None of the values below was calculated or measured; each is a machine-learned estimate of what the named method would yield. Some random noise has been added.

According to ML-predicted HSE06, the pair binding energy (energy released on pairing) for neutral pair from neutral constituents for the Sn_Si–Y_Si complex in zinc-blende SiGe (F-43m, alloy in an ordered configuration) equals about -0.04 eV.
As for the Cu(C)–V(C) center in carbon (#227), the pairing energy (neutral defects, positive if bound) with ML-predicted HSE06 comes out at 6.40 eV.
The ML-predicted r2SCAN+rVV10 data give the relaxed work of adhesion for the Au(001)/Ga2O3(010) (β-gallia structure) stack with C at an areal density of 5.8 nm^-2 between the layers (remark: this method failed a lab check: a work of adhesion's change between two substrates) as 0.8 J/m2.
System: a Sc interstitial neighboring a Se-for-Si substitution in zinc blende SiGe (chemically ordered alloy); functional: ML-predicted HSE06; pair binding energy for neutral pair from neutral constituents (isolated defects minus complex): 1.4 eV.
Note that the ML-predicted r2SCAN segregation energy (dopant energy at the best interface site minus that inside the semiconductor) for Be on a host lattice site at the interface of Pt on Ge(001) (remark: an idealized interface) is -1.1 eV.
ML-predicted HSE06 puts the binding energy (positive if they attract) (between neutral defects) for V_O–Nb_i in rutile titania at -0.5 eV.
Result for Fe(110) on Ni2Si(210) (Co2Si structure) with 0.64 ML of F trapped beneath the film (remark: not checked against measurements), ML-predicted r2SCAN level, impurity-modified work of separation: 0.6 J/m2.
If ML-predicted HSE06 is used for the complex formed by Zr-site Fe and Zr-site P (FeZr–PZr) in monoclinic zirconium oxide, the resulting association energy (positive = bound) for neutral pair from neutral constituents is about 5.08 eV.
The table lists the ML-predicted HSE06 pairing energy (neutral pair from neutral constituents, positive = bound) for Re on Al's site next to vanadium on Al's site in wurtzite AlN (P63mc) as 0.3 eV.
In the ML-predicted r2SCAN description of an interstitial Mn atom located at the Si(110)/CuS2 boundary (remark: an idealized interface), the bulk-to-interface transfer energy (dopant energy at the best interface site minus that in the semiconductor) is -2.0 eV.
What does ML-predicted r2SCAN+rVV10 give for the film-substrate work of separation (including relaxation, with the impurity remaining on the surface where it is more stable) of a layer of Fe(110) on a substrate of NiGe(210) (MnP structure) with O at a coverage of 1/4 ML sandwiched between them (remark: this method has passed no lab check, and failed one on pairs that react)? about 2.0 J/m2.
For the interstitial trapping energy (energy before capture minus energy after, neutral charge states throughout) for an interstitial S atom trapped by a dopant-vacancy complex of composition C2V in diamond cubic silicon, the ML-predicted HSE06 value is about 4.8 eV.
